{"compound": "YTi4O", "space_group": "Cmcm", "method": "ML-r²SCAN", "formation enthalpy [eV/atom]": -0.96}
{"compound": "Ca2ScSnN", "space_group": "P4/mmm", "system": "neutral v_{N} center, N-rich growth conditions", "method": "ML-r²SCAN", "E_form [eV]": 4.11}
{"compound": "ScVO2(SeO3)2", "space_group": "P21/c", "system": "C_{O} center", "method": "ML-r2SCAN with HSE06 band edges", "remark": "further charges may be stable", "(0/1-) CTL above the VBM [eV]": 2.66}
{"compound": "SrHf2SbTeS4", "space_group": "P-1", "method": "ML-r2SCAN+rVV10", "remark": "without LO-TO splitting", "highest optical phonon frequency at Γ [cm-1]": 341}